Machine-learning estimates, not calculations

| Crystal | Theory | Remark | Interfacial work of separation [J/m^2] |
|---|---|---|---|
| film of I-42d CuGaTe2(110) on I-42m Cu2CdGeTe4(110) | ML-predicted r2SCAN+rVV10 | - | 0.72 |
| F-43m ZnSe(110) on Fm-3m Li3Sb(110) | ML-predicted r2SCAN+rVV10 | - | 0.56 |
| film of P6_3/mmc Hf2S(0001) on I4/mcm TlSe(211) | ML-predicted r2SCAN+rVV10 | this method failed a lab check: work of separation | 3.76 |
| R-3m Y2C(0001) on Fm-3m ZrN(100) | ML-predicted r2SCAN+rVV10 | - | 1.87 |
| film of P4_2/mnm MgH2(101) on R-3m Ba2PCl(0001) | ML-predicted r2SCAN+rVV10 | - | 0.45 |
| R-3m KBiS2(10-14) on Pnnm FeAs2(101) | ML-predicted r2SCAN+rVV10 | - | 0.97 |
| film of Pm-3m RuAl(100) on I4_1/amd Sn(100) | ML-predicted r2SCAN+rVV10 | - | 4.37 |
| film of F-43m CuI(110) on I-42d CuInSe2(101) | ML-predicted r2SCAN+rVV10 | - | 0.22 |
| film of Pnma FeB(210) on Fd-3m ZnAl2O4(100) | ML-predicted r2SCAN+rVV10 | this method failed a lab check: work of separation | 1.75 |
| film of Pm-3m Cu3Au(100) on Fm-3m Ac(110) | ML-predicted r2SCAN+rVV10 | - | 2.52 |
| film of P4/mmm K2PtCl4(111) on Pna2_1 ZnSiN2(100) | ML-predicted r2SCAN+rVV10 | - | 0.75 |
| film of Cmcm LaRh(010) on P4_2/mnm RuO2(100) | ML-predicted r2SCAN+rVV10 | - | 3.13 |
| film of P6_3/mmc Co(10-11) on Pbam Ca2SnO4(010) | ML-predicted r2SCAN+rVV10 | this method failed a lab check: work of separation | 2.23 |
| film of P6_3/mmc Al5C3N(0001) on P6_3mc ZnO(11-20) | ML-predicted r2SCAN+rVV10 | - | 1.56 |
| film of P2_13 CoSi(100) on R-3m Ba3Nb2O8(0001) | ML-predicted r2SCAN+rVV10 | this method failed a lab check: work of separation | 0.42 |
| film of Im-3m Fe(110) on P6_3/mmc Zr3Al3C5(0001) | ML-predicted r2SCAN+rVV10 | - | 3.14 |